Please note that all values here are machine-learned estimates of the indicated method's results, not actual calculations or measurements. Some random noise has been added.

Method: estimated r2SCAN+rVV10; property: separation energy per unit area (after relaxation, impurity kept on the side that minimizes the energy); structure: the interface between In(101) and TiSi(210) containing 2.7 atoms/nm² of Mn (remark: this method has passed no lab check, and failed one on pairs that react); value: 1.7 J/m^2.
Modelling Cu3Au(111) in contact with CaF2(111) across an interface containing 10.1 atoms/nm² of Zr (remark: this method failed a lab check: a work of adhesion's change between two substrates) with estimated r2SCAN+rVV10, one finds that the relaxed adhesion energy (work per area to split the interface, minimized over which surface keeps the impurity) is about 1.4 J/m^2.
The predicted relaxed separation energy per unit area for the Ru(0001)/rutile-structured TiO2(110) boundary decorated with 7.8 atoms of C per square nanometre (remark: not checked against measurements), using estimated r2SCAN, is 0.79 J/m^2.
The entry for Mo(110) bonded to Co-terminated CoSi(111) with 4.0 atoms of F per square nanometre in between (remark: not checked against measurements) records the estimated r2SCAN relaxed separation energy per unit area as about 1.8 J/m^2.
For a system consisting of the Nb(110)/YB-terminated YB2(11-21) stack with 1.0e15 atoms/cm² of N between the layers (remark: this method has passed no lab check, and failed one on pairs that react), the estimated r2SCAN+rVV10 separation energy per unit area (after relaxation, impurity kept on the side that minimizes the energy) is about 3.0 J/m^2.
The estimated r2SCAN result for the relaxed adhesion energy (work per area to split the interface, minimized over which surface keeps the impurity) of the Au(111)/Ti-terminated TiB2(0001) interface with Mn at an areal density of 10.8 nm^-2 (remark: not checked against measurements) is 3.6 J/m^2.
Method: estimated r2SCAN; property: relaxed film-substrate work of separation; structure: the Ir(001)-on-Li2CO3(001) interface carrying a sheet density of 6.8e14 C atoms per cm² (remark: not checked against measurements); value: 0.26 J/m^2.
Estimated r2SCAN | Cu(111) bonded to β-gallia-structured Ga2O3(100) with 5.7e14 B atoms per square centimetre in between (remark: not checked against measurements) | relaxed work of separation (cost per unit area of detaching the film, with the impurity on the more favourable face) | 1.10 J/m^2
Estimated relaxed separation energy per unit area for a film of RuAl(110) on YAlO3(100) with 10.5 atoms of S per square nanometre at the interface (remark: not checked against measurements) (estimated r2SCAN): 0.4 J/m^2.
If you need the relaxed interfacial work of separation for an overlayer of Au(001) on ScB2(10-11) with Cl at 1/4 monolayer coverage at the buried interface (remark: not checked against measurements), estimated r2SCAN gives about 1.2 J/m^2.
The work of separation (relaxed, with the impurity staying on whichever surface gives the lower energy) obtained with estimated r2SCAN for Pd(111)/corundum-structured In2O3(11-20) with 6.5 N atoms per square nanometre between film and substrate (remark: not checked against measurements) is 0.4 J/m^2.
Density functional theory with estimated r2SCAN puts the work of separation for the Sn(100)/Hf-terminated SrHfO3(101) interface with a sheet density of 6.0e14 O atoms per cm² (remark: not checked against measurements) at about 1.11 J/m^2.
[estimated r2SCAN+rVV10] The work of separation after relaxation for the Ta(110)/AlF3(10-10) stack with Cr at a coverage of 0.50 ML between the layers (remark: this method failed a lab check: a work of adhesion's change between two substrates) is 1.1 J/m^2.
Going by estimated r2SCAN+rVV10, the impurity-modified work of separation for Ir(111) bonded to Sr-terminated SrHfO3(010) with Mg impurities at 1.0e15 cm⁻² in between (remark: this method failed a lab check: a work of adhesion's change between two substrates) should be about 0.7 J/m^2.
Entry for the interface between Ag(111) and α-cristobalite-structured SiO2(111) containing S at a dose of 5.7e14 cm^-2 (remark: this method failed a lab check: a work of adhesion's change between two substrates): estimated r2SCAN+rVV10 interfacial work of separation = about 0.4 J/m^2.
The relaxed work of separation that estimated r2SCAN+rVV10 assigns to the Na(110)/BaO(001) interface after the addition of H at 1.60 monolayer coverage (remark: this method failed a lab check: a work of adhesion's change between two substrates) is 0.99 J/m^2.
